Compound, Space group, Theory, Bulk modulus [GPa]
lead calcium sulfide PbCa₄S₅, #12, ML-r2SCAN meta-GGA, 61
Y5Ir2Sn, P-3, ML-r2SCAN meta-GGA, 72
SrMgNi3, C222, ML-r²SCAN+rVV10, 74
lutetium palladium copper silicide Lu₂Pd₃CuSi₄, #115, ML-r2SCAN meta-GGA, 141
BaCuO₈P₂Zn, #2, ML-r2SCAN meta-GGA, 75
BSb, #141, ML-r2SCAN meta-GGA, 95
Lu₃Ga₅O₁₂ garnet, -, ML-r2SCAN meta-GGA, 184
yttrium scandate, #160, ML-r2SCAN meta-GGA, 155
barium lanthanum niobium oxide Ba₂LaNbO₆, #2, ML-r2SCAN meta-GGA, 127
intermetallic ScPdAuIn₂, #119, ML-r2SCAN meta-GGA, 99
intermetallic Ca₆Mg₇, #166, ML-r2SCAN meta-GGA, 27
Ga₂S₂Se₂Zn, #1, ML-r2SCAN meta-GGA, 47
lanthanum zinc silicide La₄ZnSi₃, #25, ML-r2SCAN meta-GGA, 62
InAuSb2, P-3m1, ML-r2SCAN meta-GGA, 62
Ba₂O₅Te₂, #2, ML-r²SCAN+rVV10, 35
intermetallic NbIrRhGa, #216, ML-r2SCAN meta-GGA, 240
B₄Ba₅O₁₄Te, #128, ML-r2SCAN meta-GGA, 74
sodium zirconium oxide NaZr₅O₆, #12, ML-r2SCAN meta-GGA, 181
Sc28Nb7VCr3Ru35, Pc, ML-r2SCAN meta-GGA, 164
GeK₃Sc₁₅Se₅Te₁₂, #166, ML-r²SCAN+rVV10, 51
mercury indium fluoride HgInF₄, #29, ML-r2SCAN meta-GGA, 60
indium gallium silicide InGa₂Si₄, #65, ML-r2SCAN meta-GGA, 66
intermetallic MgAg₅Al₄, #123, ML-r2SCAN meta-GGA, 96
yttrium protactinium vanadium carbide YPaV₂C₃, #12, ML-r2SCAN meta-GGA, 170
Zr6Hg3O2N, C2/m, ML-r2SCAN meta-GGA, 139
CaSc28SiGe21Pt9, R3m, ML-r2SCAN meta-GGA, 100
intermetallic Hf₄Ag₂ZnGa, #166, ML-r2SCAN meta-GGA, 124
C₉H₈AgCl₅O₃Cd₂, #4, ML-r²SCAN+rVV10, 16
iron platinum carbide Fe₅Pt₃C, #123, ML-r2SCAN meta-GGA, 210
Sc2Co2IrSn6, P4/mmm, ML-r2SCAN meta-GGA, 103
radium calcium lanthanum selenide Ra₈CaLaSe₁₀, #139, ML-r²SCAN+rVV10, 39
La2Sc5CoSn4Pt3, Pmm2, ML-r2SCAN meta-GGA, 93